Approximate values from a learned model:

We ran ML-r2SCAN with HSE06 band edges on ScRu on AlP(001) (remark: this method failed a lab check) and found that its Schottky barrier to the conduction band is 0.41 eV.
When Nb6C5 on top of SiGe (110) is calculated with ML-r2SCAN with HSE06 band edges (remark: this method failed a lab check), the Schottky barrier to the conduction band is 0.57 eV.
We ran ML-r2SCAN with HSE06 band edges on NbGe2 on top of BAs (001) (remark: this method failed a lab check) and found that its Schottky barrier to the conduction band is 1.27 eV.
We ran ML-r2SCAN with HSE06 band edges on SrGe on O-terminated diamond(111) (remark: this method failed a lab check) and found that its Schottky barrier to the conduction band is 3.70 eV.
When PdIn on top of Si (110) is calculated with ML-r2SCAN with HSE06 band edges (remark: this method failed a lab check), the Schottky barrier to the conduction band is 0.64 eV.
We ran ML-r2SCAN with HSE06 band edges on MnNi3 on AlGaAs2(110) (remark: this method failed a lab check) and found that its Schottky barrier to the conduction band is 0.80 eV.
We ran ML-r2SCAN with HSE06 band edges on WRh3 on top of AlN (10-10) (remark: this method failed a lab check) and found that its Schottky barrier to the conduction band is 3.04 eV.
We ran ML-r2SCAN with HSE06 band edges on PtIn2 on top of Ge (111) (remark: this method failed a lab check) and found that its Schottky barrier to the conduction band is 0.71 eV.